GeIr6W5 in No. 71
functional: ML-r2SCAN
interband ε2 (2 eV): 31.2

As3OSc8Se3 in No. 193
functional: ML-r2SCAN
interband ε2 (2 eV): 6.43

Ga3Re8 in No. 150
functional: ML-r2SCAN
interband ε2 (2 eV): 32.0

BaCo2Si9 in No. 191
functional: ML-r2SCAN
interband ε2 (2 eV): 26.9

Au2Cd5La4 in No. 10
functional: ML-r2SCAN
interband ε2 (2 eV): 13.1

B2In3Si in No. 6
functional: ML-r2SCAN
interband ε2 (2 eV): 22.7

Al2NiSc in No. 2
functional: ML-r2SCAN
interband ε2 (2 eV): 19.4

Au6La3Pd2Y in No. 12
functional: ML-r2SCAN
interband ε2 (2 eV): 11.6